Compound & Theory & Remark & Barrier height for electrons going from Ba0.5Sr0.5Zr0.5Sn0.5O3 to Ba0.5Pb0.5Zr0.5Hf0.5O3 [eV] \\
\hline
Ba0.5Sr0.5Zr0.5Sn0.5O3/Ba0.5Pb0.5Zr0.5Hf0.5O3 interface on a (001) Ba0.5Pb0.5Zr0.5Hf0.5O3 substrate & an ML model of a dielectric-dependent hybrid+SOC & this method failed a lab check & -1.09 \\